# Output of a DFT surrogate for known or invented materials (not calculations)

| Formula | Symmetry | System | Theory | Work function [eV] |
|---|---|---|---|---|
| YSc₂Zr₂N₅(101̄7) slab | R3̄m, no. 166 | - | ML-r2SCAN | 2.16 |
| Ga₂S (digallium monosulfide) | R3̄m, no. 166 | (011̄5) surface | ML-r2SCAN+rVV10 | 4.32 |